Estimated by a model fitted to DFT

- cubic Y$_{2}$O$_{3}$ (Ia-3, no. 206), ($\mathrm{Al_{Y}}$–$\mathrm{Mg_{Y}}$) defect complex: estimated HSE06 (remark: shallow levels aren't counted) (0/-1) acceptor level below the conduction band 4.38 eV